Machine-learning estimates, not calculations

Within ML-r2SCAN+rVV10, rubidium tetrachlorozincate (011) grown on barium hydride iodide (001) is found to have a work of separation of 0.22 J/m².

Within ML-r2SCAN+rVV10, tantalum nitride (101̄1) [P6̄2m] grown on platinum(110) is found to have a work of separation of 4.02 J/m².

Within ML-r2SCAN+rVV10, Im-3m Li(100) on P63/mmc Re(0001) is found to have a work of separation of 2.44 J/m².

Within ML-r2SCAN+rVV10, PrMg(100) grown on ZrIr₃(111) is found to have a work of separation of 3.46 J/m².

Ag(001) on Ni2B(112) (CuAl2 structure) was studied in ML-r2SCAN+rVV10 (remark: this method has passed no lab check, and failed one on pairs that react), where its work of separation equals 2.58 J/m².

PdCu₃(110) grown on RbLaO₂(101̄4) was studied in ML-r2SCAN+rVV10 (remark: this method failed a lab check: work of separation), where its work of separation equals 1.27 J/m².

Fm-3m SrCl2(111) on Pnnm FeP2(010) was studied in ML-r2SCAN+rVV10, where its work of separation equals 0.29 J/m².

tin dioxide (100) grown on strontium selenide (100) was studied in ML-r2SCAN+rVV10, where its work of separation equals 0.58 J/m².

Within ML-r2SCAN+rVV10, CuAu(101) grown on SrHg(100) is found to have a work of separation of 2.19 J/m².

Within ML-r2SCAN+rVV10, the gold(001)/niobium disilicide (112̄1) interface (remark: this method has passed no lab check, and failed one on pairs that react) is found to have a work of separation of 2.72 J/m².

Within ML-r2SCAN+rVV10, dinickel germanide (100) grown on hexagonal yttrium disilicide (112̄0) is found to have a work of separation of 2.87 J/m².

YRh₂(111) grown on tellurium(101̄0) was studied in ML-r2SCAN+rVV10 (remark: this method failed a lab check: work of separation), where its work of separation equals 2.8 J/m².

Within ML-r2SCAN+rVV10, the platinum(111)/palladium silicide (112̄1) interface (remark: this method has passed no lab check, and failed one on pairs that react) is found to have a work of separation of 3.86 J/m².

Ca₄P₂O(001) grown on yttrium dititanate (100) was studied in ML-r2SCAN+rVV10, where its work of separation equals 1.02 J/m².

Within ML-r2SCAN+rVV10, P42/n Zr3Si(100) on P63/mmc Ti2AlC(0001) is found to have a work of separation of 3.49 J/m².

Within ML-r2SCAN+rVV10, yttrium hexaboride (110) grown on zinc tungstate (110) (remark: this method failed a lab check: work of separation) is found to have a work of separation of 1.93 J/m².

rhombohedral lanthanum aluminate (112̄0) grown on YNiSb(110) was studied in ML-r2SCAN+rVV10, where its work of separation equals 1.27 J/m².

V₃Sb(111) grown on indium(101) was studied in ML-r2SCAN+rVV10, where its work of separation equals 2.58 J/m².

thorium(111) grown on ditungsten carbide (101) was studied in ML-r2SCAN+rVV10, where its work of separation equals 4.1 J/m².

Within ML-r2SCAN+rVV10, NbIr(101) grown on silica(100) [P4₁2₁2] (remark: this method failed a lab check: work of separation) is found to have a work of separation of 2.87 J/m².

I4/mmm WSi2(001) on Fm-3m ZrB12(100) was studied in ML-r2SCAN+rVV10, where its work of separation equals 3.26 J/m².

polar orthorhombic zirconia(100) grown on calcium metaniobate (010) was studied in ML-r2SCAN+rVV10, where its work of separation equals 2.13 J/m².

pentatitanium trisilicide (101̄0) grown on lutetium oxide (110) was studied in ML-r2SCAN+rVV10 (remark: this method failed a lab check: work of separation), where its work of separation equals 2.31 J/m².

Within ML-r2SCAN+rVV10, lithium arsenide (0001) grown on copper(I) chloride (100) is found to have a work of separation of 1.02 J/m².

Within ML-r2SCAN+rVV10, La(001) on Nb2O5(110) (B-type pentoxide structure) (remark: this method failed a lab check: a work of adhesion's change between two substrates) is found to have a work of separation of 2.66 J/m².

LiPd(0001) grown on rhombohedral gallium oxide (0001) was studied in ML-r2SCAN+rVV10 (remark: this method failed a lab check: work of separation), where its work of separation equals 2.67 J/m².

Within ML-r2SCAN+rVV10, Pm-3m NbRh3(111) on P6/mmm YB2(10-11) is found to have a work of separation of 3.88 J/m².

Within ML-r2SCAN+rVV10, I4/mmm ZrH2(112) on I41/a CaMoO4(112) (remark: this method failed a lab check: work of separation) is found to have a work of separation of 1.48 J/m².

Ti₈C₅(0001) grown on zirconium diboride (0001) was studied in ML-r2SCAN+rVV10, where its work of separation equals 8.13 J/m².

BaMoO₃(110) grown on tantalum diboride (0001) was studied in ML-r2SCAN+rVV10, where its work of separation equals 2.51 J/m².

Pnma SrRuO3(010) on Pmc21 InGaN2(010) [wurtzite (10-10)] was studied in ML-r2SCAN+rVV10 (remark: this method failed a lab check: work of separation), where its work of separation equals 1.6 J/m².

Within ML-r2SCAN+rVV10, FeAl₃Si₂(001) grown on holmium monosulfide (100) is found to have a work of separation of 1.63 J/m².